## RhCu9Al8 (space group R-3m)
ML-r2SCAN results
bulk modulus: 147 GPa